According to ML-r2SCAN+rVV10, RbNaSi2Te3 [P4/nmm, #129] has an estimated E_gap of 1.09 eV.

At the ML-DFT (r2SCAN) level, NiRh3Ir [P-1, #2] shows an estimated E_gap of 0.00 eV.

According to ML-DFT (r2SCAN), Fr4Zn5Sn3F20 [Pmn21] has an estimated E_gap of 3.92 eV.

According to ML-r2SCAN+U+rVV10, K2Rb4Tl3V3Br18 [P-1, #2] has an estimated E_gap of 0.89 eV.